{"formula": "Ba1 O5 V2", "sg": "Fd3̄m, cubic", "case": "temperature: 300", "xc": "ML-r²SCAN", "isotopically pure average lattice thermal conductivity at room temperature (r2SCAN, BTE) [W/m·K]": 2.3}